These calculated values have been blurred a little, so none is exact

Within approximate HSE06, Ge substituting for Si paired with a vacancy on the Si site in diamond cubic Si [Fd-3m] (remark: the host may rearrange around Ge_Si–v_Si(-2)) is found to have a ε(-1/-2) referenced to the valence band edge of 0.78 eV.

An Y_Hf substitution beside Al on the Zr site in HfZrO4 [Pc] (an ordered alloy) was studied in approximate HSE06 (remark: the host may rearrange around Al_Zr–Y_Hf(+1)), where its transition level above valence band (+1/0) equals 0.18 eV.

W on Hf's site next to a vacancy of O in monoclinic HfO2 [P21/c] was studied in approximate HSE06, where its transition level above valence band (0/-1) equals 4.76 eV.

Within approximate HSE06, a complex of one N atom in place of a host O atom and N at a site normally held by O at nearest-neighbour separation in wurtzite ZnO (remark: the host may rearrange around N_O–N_O(+3)) is found to have a transition level for +3/+2 relative to the VBM of 0.51 eV.

A vacancy left by a missing Ge atom with the O vacancy as its nearest neighbour in alpha-quartz GeO2 was studied in approximate HSE06 (remark: the host may rearrange around v_Ge–v_O(0); v_Ge–v_O(0) may not be converged; v_Ge–v_O can rearrange into a lower defect), where its transition level above valence band (+1/0) equals 2.16 eV.

Sn replacing a Si atom beside Hf at a Si site in alpha-quartz SiO2 [P3221] was studied in approximate HSE06 (remark: the host may rearrange around Hf_Si–Sn_Si(-1)), where its 0/-1 level relative to the VBM equals 6.18 eV.

Within approximate HSE06, Ca on Al's site next to Hf on Al's site in w-AlN (remark: at or just beyond a band edge in HSE06) is found to have a ε(-1/-2) above the valence band maximum of 6.34 eV.

Within approximate HSE06, F on O's site next to N on O's site in HfSiO4 [I41/amd] is found to have a location of ε(+3/+2) above the valence band edge of 0.93 eV.

N on O's site next to N on O's site in hexagonal La2O3 was studied in approximate HSE06 (remark: a level of N_O–N_O may be missing), where its transition level above valence band (+2/-2) equals 3.26 eV.

B substituting for Si paired with C at a Si site in 4H-SiC was studied in approximate HSE06, where its ε(+1/0) above the valence band maximum equals 0.09 eV.

A vacant O site and a vacancy left by a missing O atom on neighbouring sites in rhombohedral LaAlO3 was studied in approximate HSE06, where its ε(+2/+1) referenced to the valence band edge equals 3.82 eV.

Within approximate HSE06, the F_O-F_O pair in θ-Al2O3 [C2/m] is found to have a transition level above valence band (-1/-2) of 6.71 eV.

Within approximate HSE06, the nearest-neighbour configuration of one Cl atom in place of a host O atom and the Zn-on-Cu substitution in Cu2O [Pn-3m] (remark: the host may rearrange around Cl_O–Zn_Cu(-1); the host may rearrange around Cl_O–Zn_Cu(-2)) is found to have an energy of the -1/-2 transition above the valence band top of 1.99 eV.

A nearest-neighbor pair of substitutional O on the N sublattice and N in place of one B atom in h-BN [P63/mmc] was studied in approximate HSE06, where its ε(0/-1) referenced to the valence band edge equals 4.84 eV.

Within approximate HSE06, Al on the C sublattice directly beside Al occupying one C site in diamond (C) is found to have a transition level above valence band (+1/0) of 1.13 eV.

Silicon replacing a gallium atom next to a missing arsenic atom in cubic GaAs was studied in approximate HSE06 (remark: Si_Ga–v_As(-1) can rearrange into a lower defect; Si_Ga–v_As(-2) can rearrange into a lower defect; Si_Ga–v_As can rearrange into a lower defect; at or just beyond a band edge in HSE06), where its E(-1/-2) − E_VBM equals 1.64 eV.